Learned estimates of DFT results (not calculations).

- Ta2Ti2CrFe2Ni3 in F-43m: ML-DFT (r2SCAN) formation energy with spin-orbit coupling -0.17 eV/atom
- Ca7AlZn7Sn7N15 in Pm, (20-1) surface: ML-DFT (r2SCAN) predicted gap at face 0.49 eV
- monoclinic CdCN3H6Cl3 in #15: ML-hybrid DFT (HSE06) refractive index 1.657
- Cs2KLaAg2Te8 in Pnma: ML-r2SCAN+rVV10 density 5.57 g/cm³
- trigonal Fr2SbF6 in #164: ML-r2SCAN shifted to the HSE06 gap onset of direct absorption at 1 per μm 3.23 eV
- CaBiZnVO6 in P21: ML-DFT (r2SCAN) electron polaron mass 8.2 m_e
- monoclinic NaAlSi3O8 in #8: ML-DFT (r2SCAN) hole density of states mass 9.9 m_e
- C12H12HoLiO12 in C2221: ML-r2SCAN+rVV10 (remark: 4f levels left out) predicted gap slope with log volume 3.53 eV
- orthorhombic Ba3Sr(O2)4 in #65: ML-DFT (r2SCAN) electronic polarisability 20.4 Å³ per formula unit
- tetragonal intermetallic Nb2VRu in #123: ML-DFT (r2SCAN) reflectance (450 nm) 58.4 %
- trigonal Te3Pt2Rh2W7 in #143: ML-DFT (r2SCAN) absorption of a small sphere in water (700 to 1350 nm) 3.70 μm²/μm³
- orthorhombic zirconium palladium germanide (Zr5Pd9Ge7) in #38: ML-DFT (r2SCAN) hydrostatic bulk modulus 161 GPa
- tetragonal lutetium iron cobalt carbide (Lu4FeCo3C4) in #115: ML-DFT (r2SCAN) interband ε2 (0.5 eV) 37.5
- monoclinic intermetallic LaHf2Sn in #8: ML-DFT (r2SCAN) bulk over shear modulus 1.77
- NiAs2O4 in C2/m: ML-r2SCAN+U net magnetic moment 0.000 μB per atom
- tetragonal intermetallic IrCu3 in #123: ML-DFT (r2SCAN) wavelength (dip in reflectance) 509 nm